Compound & Symmetry & Theory & Remark & Result \\
\hline
CsRbTiSe2S & C2/m & ML-HSE06 & - & predicted band gap 2.30 eV \\
Pd(111) on B-ended TaB2(0001) (aluminium diboride structure) & - & ML-r2SCAN+rVV10 & this method failed a lab check & interface separation energy 3.89 J m⁻² \\